Estimated by a model fitted to DFT

film of hexagonal LaGa2(10-11) on rhombohedral AlF3(10-14)
functional: ML-estimated r²SCAN+rVV10
remark: this method failed a lab check: work of separation
ideal work of separation (W_sep): 0.8 J m-2

film of hcp Er(0001) on MgCu2-type ZrW2(111)
functional: ML-estimated r²SCAN+rVV10
ideal work of separation (W_sep): 4 J m-2

Pnma Ni3B(011) on Pm-3n Nb3Pt(100)
functional: ML-estimated r²SCAN+rVV10
ideal work of separation (W_sep): 5 J m-2

film of B2 HoHg(111) on cubic Sc3InN(110)
functional: ML-estimated r²SCAN+rVV10
ideal work of separation (W_sep): 2.3 J m-2

film of C49 ZrSi2(001) on cubic PdCu3(110)
functional: ML-estimated r²SCAN+rVV10
ideal work of separation (W_sep): 3.4 J m-2

I4/mmm NbGa3(112) on P-3m1 Ta2C(0001)
functional: ML-estimated r²SCAN+rVV10
ideal work of separation (W_sep): 4.3 J m-2

Ti(0001) on WO3(−101) (monoclinic tungsten trioxide structure)
functional: ML-estimated r²SCAN+rVV10
remark: this method failed a lab check: a work of adhesion's change between two substrates
separation work: 2.6 J m-2

Ru(0001) in contact with TiO2(110) (brookite structure)
functional: ML-estimated r²SCAN+rVV10
remark: this method failed a lab check: a work of adhesion's change between two substrates
separation work: 1.4 J m-2

film of 3C-Ag(100) on tetragonal ZnSnAs2(100)
functional: ML-estimated r²SCAN+rVV10
remark: this method failed a lab check: work of separation
ideal work of separation (W_sep): 1.3 J m-2

film of TaN(11-20) [P-6m2] on orthorhombic RuP2(010)
functional: ML-estimated r²SCAN+rVV10
remark: this method failed a lab check: work of separation
ideal work of separation (W_sep): 3.7 J m-2

Fm-3m Co(110) on R3m CsGeI3(11-20)
functional: ML-estimated r²SCAN+rVV10
remark: this method failed a lab check: work of separation
ideal work of separation (W_sep): 1.6 J m-2

film of hexagonal Hf3Al3C5(0001) on body-centered cubic Na(111)
functional: ML-estimated r²SCAN+rVV10
ideal work of separation (W_sep): 1.2 J m-2

Pm-3m TmIn3(110) on Pnma PrScO3(100)
functional: ML-estimated r²SCAN+rVV10
remark: this method failed a lab check: work of separation
ideal work of separation (W_sep): 1.4 J m-2

film of hexagonal CuScO2(10-10) on cubic BP(111)A
functional: ML-estimated r²SCAN+rVV10
ideal work of separation (W_sep): 1.2 J m-2

film of cubic ZrRh3(100) on C11b TaNi2(112)
functional: ML-estimated r²SCAN+rVV10
ideal work of separation (W_sep): 5.1 J m-2

film of hexagonal WN(10-12) on CsCl-type TbMg(100)
functional: ML-estimated r²SCAN+rVV10
ideal work of separation (W_sep): 3.5 J m-2